compound	space group	system	theory	remark	result
Ta2Ti8Mn2NbMo	P63mc	-	ML-r²SCAN	-	plasma frequency 2.0 eV
P63/mmc Co(0001) on I-4 ZnGa2Te4(100)	-	-	ML-r2SCAN+rVV10 with HSE06 band edges	this method failed a lab check	n-type SBH 1.1 eV
La2SiP4	P21/m	-	ML-r²SCAN	-	plasma frequency 3.5 eV
sillenite-type TiBi12O20	-	neutral vacancy on the O sublattice (VO), O-rich chemical potentials	ML-r²SCAN	-	E_form 3.3 eV
Mg2Er/6H-SiC(0001) interface	-	-	ML-r²SCAN	-	interfacial energy γ 0.9 J m⁻²
a-S0.28Ge0.22Ga0.19Se0.17As0.14	-	-	an ML model of a learned potential	-	ρ 4.1 g/cm3
Ca2B2Hf2O9	Pbcn	F on O's site	ML-HSE06	further charges may be stable	(0/-) thermodynamic transition level above the valence band edge 6.0 eV
MnMgBa5Te3Se4	P21	-	ML-r2SCAN+rVV10	without LO-TO splitting	maximum zone-center phonon frequency (no LO-TO splitting) 256 1/cm